Estimates, from a fitted model

# ML-estimated volume per atom [Å³]; ML-estimated thermal conductivity λ [W/(m K)]; ML-estimated melting point T_m [kelvins]; ML-estimated highest optical mode frequency [cm^-1]; ML-estimated linear thermal expansion coefficient [ppm/K]
Ba3AlTe4Cl: 35.7, 0.62, 1431, 320, 20
Cs2AlH5C6O: 15.69, 1.3, 642, 3355, 24
RbSi₃HO₇ (P2₁2₁2₁, orthorhombic): 13.50, 1.7, 1094, 1861, 17
NaSeF5 (Cc): 15.00, 1.0, 466, 637, 34
AlCrO₄: 11.67, 5.5, 1358, 968, 9
Li3Ni: 14.58, 66, 670, 413, 29
RbSrF₃: 20.1, 2.4, 1373, 324, 22
LaMn3: 19.02, 3.4, 1314, 248, 14